Machine-learning estimates, not calculations

Q: What does estimated HSE06 give for a nearest-neighbor pair of substitutional oxygen on the phosphorus sublattice and a Mo_Ga substitution in zinc-blende GaP (F-43m) (remark: shallow levels aren't counted)?
A: The 0/-1 level relative to the VBM is 1.71 eV.

Q: What does ML-HSE06 give for the Sc_Ga-Ti_Ga pair in wurtzite GaN (remark: shallow levels aren't counted)?
A: The transition level above valence band (+1/0) is 2.85 eV.

Task: estimate the surrogate r2SCAN result for Hf on interstitial sites with charge +1 in Si3N4 (β-phase).
Answer: diffusion barrier 1.03 eV

Q: What does ML-HSE06 give for Ba on B's site next to In on B's site in cubic BAs (F-43m)?
A: The energy released by the reaction Ba_B(+1) + In_B(0) → Ba_B–In_B(+1) is 0.27 eV.

Task: estimate the ML-estimated r2SCAN result for the +2 state of the interstitial Ag atom in ZnO (wurtzite).
Answer: energy barrier for diffusion (excluding formation) 0.55 eV

Task: estimate the surrogate HSE06 result for a complex of the La-on-Al substitution and Ga on the Al sublattice at nearest-neighbour separation in α-Al2O3 (R-3c).
Answer: complex binding energy, Ga_Al(0) + La_Al(0) → Ga_Al–La_Al(0) 0.1 eV

Task: estimate the estimated HSE06 result for a nearest-neighbor pair of a lithium atom at an interstitial site and nitrogen replacing a silicon atom in diamond cubic Si (Fd-3m).
Answer: complex binding energy with E_F at the conduction band's bottom 1.23 eV

Task: estimate the ML-estimated HSE06 result for the Cd_Sn-In_Sn pair in rutile SnO2.
Answer: fixed-charge binding energy (q = -1) 0.41 eV

Task: estimate the estimated HSE06 result for an interstitial Na atom next to the C-on-Ga substitution in β-Ga2O3 (remark: shallow levels aren't counted).
Answer: energy of the +3/+2 transition below the conduction band bottom 4.09 eV

Task: estimate the ML-estimated HSE06 result for Zr on Sr's site next to a vacancy of Ti in tetragonal SrTiO3 (I4/mcm) (remark: shallow levels aren't counted).
Answer: transition level above valence band (+2/-2) 1.15 eV

Task: estimate the ML-predicted HSE06 result for a complex of an Al atom occupying a Si site and interstitial Li in α-quartz SiO2.
Answer: stabilization energy of the pair in Al_Si(0) + Li_i(+1) → Al_Si–Li_i(+1) 0.27 eV

Task: estimate the ML-predicted HSE06 result for the H_i-N_i pair in bixbyite Sc2O3 (remark: shallow levels aren't counted).
Answer: ε(0/-1) above the valence band maximum 3.79 eV

Task: estimate the ML-estimated HSE06 result for the As_Al-W_Al complex in wurtzite AlN (remark: shallow levels aren't counted).
Answer: -1/-2 charge-state transition energy above the VBM 5.03 eV

Q: What does ML-estimated HSE06 give for iodine in place of one oxygen atom next to a Sn_In substitution in bixbyite In2O3 (remark: shallow levels aren't counted)?
A: The +4/+2 charge-state transition energy above the VBM is 0.18 eV.

Task: estimate the surrogate HSE06 result for a complex of a single Ca atom replacing Hf and the Ni-on-Hf substitution at nearest-neighbour separation in monoclinic HfO2 (remark: shallow levels aren't counted).
Answer: -1/-2 level, VBM-referenced 1.59 eV

Task: estimate the ML-estimated r2SCAN result for Zn migration by the vacancy mechanism in C (Fd-3m) (diamond-cubic, on C's site, paired with a vacancy of C, charge +2).
Answer: kinetic barrier to long-range diffusion 6.71 eV

Q: What does ML-predicted HSE06 give for the S_As-N_i pair in zinc-blende GaAs (F-43m)?
A: The charge-neutral pair binding energy is 1.53 eV.

Task: estimate the estimated HSE06 result for a nearest-neighbor pair of Cd in place of one Cu atom and Ag on the Cu site in cuprite Cu2O (remark: shallow levels aren't counted).
Answer: 0/-1 transition level relative to the CBM (downward) 0.03 eV

Q: What does ML-HSE06 give for an O interstitial beside a Li interstitial in germanium?
A: The charge-neutral pair binding energy is 0.38 eV.

Q: What does estimated HSE06 give for the Sn-on-Mg substitution adjacent to Ti occupying one Mg site in rock-salt MgO?
A: The pair binding energy (Sn_Mg(0) + Ti_Mg(0) → Sn_Mg–Ti_Mg(0)) is 0.37 eV.

Q: What does estimated HSE06 give for the first-neighbour pair formed by Mg at a site normally held by Al and a single Cr interstitial in rhombohedral LaAlO3 (R-3c) (remark: shallow levels aren't counted)?
A: The transition level above valence band (0/-1) is 4.26 eV.

Task: estimate the ML-r2SCAN result for diffusing Mo interstitials carrying total charge +1 in fluorite CaF2.
Answer: rate-limiting migration barrier 1.8 eV

Task: estimate the ML-predicted HSE06 result for Y on La's site next to interstitial Mn in hexagonal La2O3.
Answer: reaction energy gain for Y_La(0) + Mn_i(-1) → Y_La–Mn_i(-1) 0.3 eV

Q: What does ML-HSE06 give for the B_Ga-Mg_Zn complex in crystalline InGaZnO4, with Ga and Zn ordered in rows (remark: shallow levels aren't counted)?
A: The +1/0 charge-state transition energy above the VBM is 0.26 eV.

Q: What does ML-DFT-HSE06 give for the complex formed by a vanadium interstitial and carbon-site aluminum in 4H-carborundum?
A: The E_b (Al_C (q = +1) + vanadium_i (q = +2) ⇌ (Al_C–vanadium_i) (q = +3), energy cost of separating the pair) is 1.28 eV.

Task: estimate the ML-HSE06 result for the nearest-neighbour configuration of a single Sr atom replacing Si and the B_Si substitutional defect in sinoite (Si2N2O) (remark: shallow levels aren't counted).
Answer: thermodynamic 0/-1 level above the valence band 1.62 eV

Task: estimate the ML-predicted HSE06 result for Ag at a site normally held by In and substitutional Y on the In site side by side in CuAu-I ordered InGaAs2 (P-4m2) (an ordered alloy) (remark: shallow levels aren't counted).
Answer: E(-1/-2) − E_VBM 0.41 eV

Q: What does estimated r2SCAN give for the Ru interstitial in the +2 charge state in zinc-blende ZnSe?
A: The migration barrier is 1.15 eV.

Q: What does estimated r2SCAN give for the interstitial Zr atom carrying total charge +2 in SiGe (ordered zinc-blende)?
A: The migration barrier is 1.92 eV.

Q: What does surrogate HSE06 give for a nearest-neighbor pair of tin at a germanium site and substitutional copper on the germanium sublattice in rutile GeO2 (P42/mnm)?
A: The binding energy (positive if they attract) (between neutral defects) is 0.11 eV.

Q: What does estimated HSE06 give for a complex of Zn at a Hf site and a V_O vacancy in hafnon (HfSiO4)?
A: The charge-conserving binding energy for Zn_Hf(-2) + v_O(-2) → Zn_Hf–v_O(-4) is -0.7 eV.

Task: estimate the ML-predicted r2SCAN result for the Pt interstitial carrying total charge +1 in ZrO2 (monoclinic).
Answer: rate-limiting migration barrier 2.78 eV